Surrogate-model predictions

{"compound": "β-Si3N4", "system": "Sc occupying one Si site adjacent to Sn on the Si sublattice", "method": "estimated HSE06", "binding energy with pair and constituents neutral [eV]": 0.05}
{"compound": "4H-SiC", "system": "Cl on C's site next to interstitial K", "method": "ML-HSE06", "complex binding energy for total charge -1 [eV]": 1.16}
{"compound": "wurtzite AlN", "space_group": "P63mc", "system": "As substituting for N beside Al at a N site", "method": "ML-HSE06", "binding energy of the 0 complex [eV]": 0.88}
{"compound": "cubic Y2O3", "system": "P on O's site next to a vacancy of O", "method": "estimated HSE06", "binding energy (positive if they attract) (Fermi level at the conduction band's bottom) [eV]": 0.18}
{"compound": "β-Ga2O3", "system": "C-on-O substitution and the Re-on-Ga substitution on neighbouring sites", "method": "ML-HSE06", "charge-conserving binding energy for C_O(+4) + Re_Ga(+3) → C_O–Re_Ga(+7) [eV]": -2.9}
{"compound": "α-Al2O3", "system": "nearest-neighbor pair of a Zn atom occupying an Al site and Li at an Al site", "method": "ML-predicted HSE06", "pair binding energy (Li_Al(-2) + Zn_Al(-1) → Li_Al–Zn_Al(-3)) [eV]": -0.94}
{"compound": "monoclinic HfO2", "system": "Lu at a site normally held by Hf immediately neighbouring the B_Hf substitutional defect", "method": "ML-estimated HSE06", "binding energy (Fermi level at the host's own trapped hole's level) [eV]": 1}
{"compound": "zinc-blende GaAs", "space_group": "F-43m", "system": "nearest-neighbor pair of a gallium vacancy and sodium at a gallium site", "method": "estimated HSE06", "binding energy with the Fermi level at the conduction band's bottom [eV]": -1.2}
{"compound": "rhombohedral perovskite LaAlO3", "system": "extra Mn atom between lattice sites next to an extra Li atom between lattice sites", "method": "estimated HSE06", "binding energy at E_F = the valence band's top [eV]": -0.38}
{"compound": "alpha-quartz GeO2", "space_group": "P3121", "system": "substitutional P on the Ge sublattice paired with Ti replacing a Ge atom", "method": "ML-HSE06", "pair binding energy (P_Ge(-1) + Ti_Ge(0) → P_Ge–Ti_Ge(-1)) [eV]": 0.81}
{"compound": "anatase TiO2", "system": "Nb on Ti's site next to Re on Ti's site", "method": "ML-predicted HSE06", "binding energy at E_F = the host's own trapped hole's level [eV]": -0.22}
{"compound": "tetragonal SrTiO3", "space_group": "I4/mcm", "system": "Fe_Ti substitutional defect and a single Si atom replacing Sr side by side", "method": "surrogate HSE06", "binding energy for E_F pinned at the conduction band's bottom [eV]": 0.18}